Neither calculated nor measured, every value below is a machine-learned model's estimate of what the named method would find. Some random noise has been added.

Within ML-estimated hybrid DFT (HSE06), the binding energy (positive if they attract) (between neutral defects) for the $\mathrm{Ni_{Y}}$-$\mathrm{Ni_{Y}}$ associate in cubic yttrium sesquioxide comes to 0.2 eV.
For reference, the ML-estimated hybrid DFT (HSE06) binding energy of the complex (positive if bound) for neutral pair from neutral constituents for a defect pair of interstitial hydrogen and a selenium substitutional on oxygen in C-type Sc2O3 is 0.0 eV.
Note that the ML-estimated hybrid DFT (HSE06) binding energy (positive if they attract) (between neutral defects) for a complex of iron on the zinc site and cobalt on the gallium site in InGaZnO4 (P2/m, ordered alloy structure) is 1.18 eV.
For a system consisting of the nearest-neighbour configuration of the Pt-on-Te substitution and Be occupying one Te site in single-layer MoTe2, the ML-estimated hybrid DFT (HSE06) association energy (energy released on pairing, with all species neutral) is about 0.7 eV.
The ML-estimated hybrid DFT (HSE06) binding energy (> 0 is attractive) for neutral defects for a Cl-for-Te substitution paired with an interstitial Pt atom in cubic ZnTe is 1.0 eV.
Our ML-estimated hybrid DFT (HSE06) estimate of the binding energy (positive if they attract) (between neutral defects) for the sodium–selenium complex (NaSi–SeC) in 3C-SiC is 3.90 eV.
Note on the Pd-Pt pair (Pd_Cd–Pt_i) in zinc-blende CdTe (F-43m, No. 216): Eb (energy cost of separating the pair) for neutral pair from neutral constituents with ML-estimated hybrid DFT (HSE06) is about 0.92 eV.
The ML-estimated hybrid DFT (HSE06) functional places the binding energy (positive if they attract) (between neutral defects) for a La substitutional on Ti adjacent to a Se substitutional on O in antiferrodistortive strontium titanium oxide at about 0.0 eV.
When a pair made of a zirconium vacancy and a strontium atom occupying a silicon lattice site in zircon-type ZrSiO4 is treated with ML-estimated hybrid DFT (HSE06), the binding energy (positive if they attract) (between neutral defects) is 3.4 eV.
Going by ML-estimated hybrid DFT (HSE06), the binding energy (positive if they attract) (between neutral defects) for Pd on Zn's site next to interstitial Zn in zinc-blende ZnS (F-43m) should be 3.09 eV.
Using ML-estimated hybrid DFT (HSE06), we find that the complex binding energy (> 0 is attractive) for neutral pair from neutral constituents for Cu on In's site next to Sb on In's site in bixbyite In2O3 (Ia-3) is 2.3 eV.
The ML-estimated hybrid DFT (HSE06) prediction for the E_bind (positive = bound) for neutral defects of Ta on Si's site next to interstitial Cu in ZrSiO4 (I41/amd) is 0.29 eV.
We consider Si$_{La}$-Zn$_{i}$ in rhombohedral AlLaO$_{3}$ (R-3c), for which the ML-estimated hybrid DFT (HSE06) E$_{bind}$ (neutral pair from neutral constituents, positive if bound) is 5.6 eV.
For reference, the ML-estimated hybrid DFT (HSE06) pairing energy for neutral defects (energy cost of separating the pair) for a defect pair of a Na-on-B substitution and Ta in an interstitial position in cubic BN (F-43m, no. 216) is 7.3 eV.
Using ML-estimated hybrid DFT (HSE06), we find that the binding energy for neutral defects (isolated defects minus complex) for the vacancy–Cl complex (v_As–Cl_As) in cubic gallium arsenide is 2.2 eV.
Our ML-estimated hybrid DFT (HSE06) estimate of the binding energy E_b for neutral pair from neutral constituents (isolated defects minus complex) for the complex formed by a Si vacancy and a Sb-on-Hf substitution in hafnon (hafnium silicate) is about 4.3 eV.
For the F_O–Zr_Ge complex in α-quartz germanium(IV) oxide, ML-estimated hybrid DFT (HSE06) gives the binding energy Eb (neutral pair from neutral constituents, isolated defects minus complex) as 1.5 eV.
